{"compound": "orthorhombic SnNiZnO4", "space_group": "Imma", "method": "ML-HSE06, on the structure from r2SCAN+U", "clamped-ion dielectric permittivity ε(∞)": 3.9}
{"compound": "CuMg4O5", "space_group": "C2/m", "method": "ML-HSE", "clamped-ion dielectric permittivity ε(∞)": 3.4}
{"compound": "rhombohedral AlSiAs", "space_group": "R3m", "method": "ML-HSE", "clamped-ion dielectric permittivity ε(∞)": 9}
{"compound": "Hf4V2O13", "space_group": "C2/c", "method": "ML-HSE", "clamped-ion dielectric permittivity ε(∞)": 4.6}
{"compound": "rhombohedral ordered In0.5GaAl0.5O3", "space_group": "R3", "method": "ML-r2SCAN and r2SCAN+rVV10", "clamped-ion dielectric permittivity ε(∞)": 3.9}
{"compound": "monoclinic LaO2H2I", "space_group": "P21/m", "method": "ML-r²SCAN", "electronic contribution to the dielectric constant from r2SCAN": 3.9}
{"compound": "orthorhombic Ba4P2O", "space_group": "Cmce", "method": "ML-HSE", "clamped-ion dielectric permittivity ε(∞)": 6.7}
{"compound": "SrPb2IF5", "space_group": "I4/mmm", "method": "ML-r²SCAN", "clamped-ion dielectric permittivity ε(∞)": 3.8}
{"compound": "tetragonal SnBa4Te5", "space_group": "I4", "method": "ML-r2SCAN and r2SCAN+rVV10", "clamped-ion dielectric permittivity ε(∞)": 6.6}
{"compound": "tetragonal NiCa2N2", "space_group": "I4/mmm", "method": "ML-r2SCAN and HSE06", "clamped-ion dielectric permittivity ε(∞)": 5.8}
{"compound": "Sm2SnO5", "space_group": "C2/c", "method": "ML-HSE06, on the structure from r2SCAN+U", "clamped-ion dielectric permittivity ε(∞)": 3.8}
{"compound": "monoclinic FeNiBaCl7", "space_group": "Cc", "method": "ML-r2SCAN+U and HSE06", "clamped-ion dielectric permittivity ε(∞)": 3.4}
{"compound": "monoclinic Hf3Cd2O8", "space_group": "C2/m", "method": "ML-HSE", "clamped-ion dielectric permittivity ε(∞)": 3.8}
{"compound": "monoclinic Cd2SO4F2", "space_group": "C2/c", "method": "ML-r²SCAN", "clamped-ion dielectric permittivity ε(∞)": 2.7}
{"compound": "Ga2GeO5", "space_group": "P-1", "method": "ML-PBE0", "clamped-ion dielectric permittivity ε(∞)": 3.5}
{"compound": "trigonal NbCu3O4", "space_group": "P-31m", "method": "ML-PBEsol+U", "clamped-ion dielectric permittivity ε(∞)": 7.9}